Estimated by a model fitted to DFT

At the ML-estimated r²SCAN+rVV10 level, the pyrochlore Ca2Ta2O7 (100)/α-CdP2 (100) interface shows a work of separation of 0.83 J/m². According to ML-estimated r²SCAN+rVV10, the rhombohedral Al2O3 (01-12)/rhombohedral KPrTe2 (10-14) interface has a work of separation of 0.88 J/m². At the ML-estimated r²SCAN+rVV10 level, the CaCu5-type YCo5 (0001)/cubic DyH2 (111) interface shows a work of separation of 2.64 J/m². According to ML-estimated r²SCAN+rVV10, P63/mmc WSe2(0001) on F-43m LuNiSb(110) has a work of separation of 0.6 J/m². At the ML-estimated r²SCAN+rVV10 level, the tetragonal WB (001)/cubic ZrO2 (111) interface (remark: this method failed a lab check: work of separation) shows a work of separation of 1.3 J/m². According to ML-estimated r²SCAN+rVV10, the rhombohedral MoS2 (0001)/orthorhombic Bi2SiO5 (110) interface has a work of separation of 0.24 J/m². According to ML-estimated r²SCAN+rVV10, the cubic LaZn (110)/tetragonal Ti5Te4 (100) interface has a work of separation of 1.03 J/m². At the ML-estimated r²SCAN+rVV10 level, the La (001)/NaF (001) interface (remark: this method failed a lab check: a work of adhesion's change between two substrates) shows a work of separation of 0.36 J/m².